Machine-learning estimates, not calculations

P-3m1 Ni2In3(01-11) on P63/mmc La(0001) | ML-predicted r2SCAN+rVV10 | work of separation per unit area 2.37 J/m²
Cu3Au(111) on TiO2(101) (rutile structure) | ML-predicted r2SCAN+rVV10 (remark: this method failed a lab check: a work of adhesion's change between two substrates) | interface separation energy 1.18 J/m²